Approximate values: calculated results with some random noise added.

Based on approximate r²SCAN, the free energy of segregation to grain boundaries for Br in the Pt matrix (T = 500 K) is estimated at -1.1 eV.
With exchange and correlation described by approximate r2SCAN+rVV10 with HSE06 band edges, the hole barrier from the lower sheet into the upper for WSi2N4 on MoSi2N4 (remark: this method failed a lab check: barrier for holes) is about -0.3 eV.
Turning to Mo Σ3(110) twist GB with C_i at site 2, the approximate r2SCAN (Ansatz, on a learned potential's structure, coarse mesh) segregation energy per defect amounts to -0.84 eV.
Approximate HSE06 | a vacancy of O next to a vacancy of O in InGaZnO4 (P2/m, an ordered alloy) | transition level above valence band (+2/0) | 3.09 eV
